Surrogate-model predictions

| Formula | Method | Remark | Separation work [J/m²] |
|---|---|---|---|
| I4/mmm WSi2(001) on Cmcm TiSi2(010) | ML-predicted r2SCAN+rVV10 | - | 3.54 |
| R-3m KErTe2(10-14) on P4/nmm PbClF(001) | ML-predicted r2SCAN+rVV10 | - | 0.35 |
| Fm-3m Pd(100) on R-3m KDyS2(10-14) | ML-predicted r2SCAN+rVV10 | this method failed a lab check: work of separation | 1.66 |
| hexagonal BN(0001)/rhombohedral CuRhO2(01-12) | ML-predicted r2SCAN+rVV10 | - | 0.62 |